Machine-learning estimates, not calculations

## NbAs(103)/TiS₃(001) stack
surrogate r²SCAN+rVV10 results
remark: this method failed a lab check: work of separation
work of separation: 0.8 J m-2

## Ba₃SnO(100)/SrBi₂Ta₂O₉(100) stack
surrogate r²SCAN+rVV10 results
remark: this method failed a lab check: work of separation
work of separation: 1.8 J m-2

## Pmn21 WTe2(001) on P63/m Ba4Ta2O9(0001)
surrogate r²SCAN+rVV10 results
remark: this method failed a lab check: work of separation
work of separation: 0.3 J m-2

## NbB(111)/NbAs(103) stack
surrogate r²SCAN+rVV10 results
work of separation: 3.1 J m-2

## P213 RhSi(111) on P-6c2 BaTiSi3O9(0001)
surrogate r²SCAN+rVV10 results
remark: this method failed a lab check: work of separation
work of separation: 1.7 J m-2

## TiW(100) [bcc (100)]/NiSi(001) stack
surrogate r²SCAN+rVV10 results
work of separation: 4.4 J m-2

## Fd-3m Ge(100) on R-3m NaInSe2(10-14)
surrogate r²SCAN+rVV10 results
work of separation: 0.7 J m-2

## Pm-3m TbZn(111) on Pm-3m Ti3InN(111)
surrogate r²SCAN+rVV10 results
work of separation: 2.9 J m-2

## Ce(111)/spinel-type MgGa₂O₄(001)
surrogate r²SCAN+rVV10 results
remark: this method failed a lab check: a work of adhesion's change between two substrates
work of separation: 1.6 J m-2

## HfRu(100)/Ta(100) stack
surrogate r²SCAN+rVV10 results
work of separation: 6.8 J m-2

## Mg(0001)/Ta₄AlC₃(0001) stack
surrogate r²SCAN+rVV10 results
work of separation: 3.3 J m-2

## In(101)/ScAl₃(100) stack
surrogate r²SCAN+rVV10 results
work of separation: 1.6 J m-2